Ac2USb2N2 in C2/m, No. 12 | ML-r²SCAN shifted to the HSE06 gap | photon energy hν at the 1 per micron onset of direct absorption 0.9 eV
FeNiSiO4 in P4122 | ML-r²SCAN+U shifted to the HSE06 gap | photon energy hν at the 1 per micron onset of direct absorption 3.5 eV
Mg3Ti9O20 in P3m1, No. 156 | ML-r²SCAN+U shifted to the HSE06 gap | photon energy hν at the 1 per micron onset of direct absorption 1.2 eV
NdInSe3 in Cmcm, No. 63 | ML-r²SCAN+rVV10 shifted to the HSE06 gap | photon energy hν at the 1 per micron onset of direct absorption 1.3 eV
PbF4 in Cmce | ML-r²SCAN+rVV10 shifted to the HSE06 gap | photon energy hν at the 1 per micron onset of direct absorption 3.9 eV
Na4Ag2AsP in Amm2, No. 38 | ML-r²SCAN shifted to the HSE06 gap | photon energy hν at the 1 per micron onset of direct absorption 1.5 eV
Tl2MgF4 in I4/mmm, No. 139 | ML-r²SCAN shifted to the HSE06 gap | photon energy hν at the 1 per micron onset of direct absorption 4.7 eV
AlNbO4 in Pnc2, No. 30 | ML-r²SCAN shifted to the HSE06 gap | photon energy hν at the 1 per micron onset of direct absorption 4.9 eV